| crystal | symmetry | method | transverse sound velocity [km/s] |
|---|---|---|---|
| trigonal Tl$_{3}$B$_{2}$Cl$_{3}$ | P321 | ML-r²SCAN | 1.099 |
| Sc3Ni8In | R3m | ML-r²SCAN | 2.96 |
| hexagonal Ba(NO$_{2}$)$_{2}$·H$_{2}$O | P6$_{5}$ | ML-r²SCAN | 2.08 |
| monoclinic NdHCl$_{10}$B$_{2}$ | P2$_{1}$/m | ML-r²SCAN | 1.47 |
| trigonal AuBaTeO$_{6}$ | P312 | ML-r²SCAN | 2.26 |
| tetragonal Ru$_{4}$MnTi$_{5}$ | P4/mmm | ML-r²SCAN | 3.63 |
| hexagonal Al$_{72}$HfLa$_{23}$ | P$\bar{6}$m2 | ML-r²SCAN | 3.33 |
| hexagonal Sn$_{3}$PtNi$_{2}$Sc$_{3}$ | P$\bar{6}$2m | ML-r²SCAN | 2.72 |